Formula  Functional  Remark  Tensile modulus [GPa]
amorphous Ge25Si19S56 (at.%)  ML-r2SCAN+rVV10  a learned potential made the glass  21.0